Calculated results with some random noise added

{"compound": "monoclinic hafnium dioxide", "system": "Y at the Hf position next to C at the O position", "method": "approximate HSE06 hybrid DFT", "remark": "C_O–Y_Hf(+5) has rearranged away from the named sites; C_O–Y_Hf(+5) may not be converged", "transition level above valence band (+5/+3) [eV]": 2.5}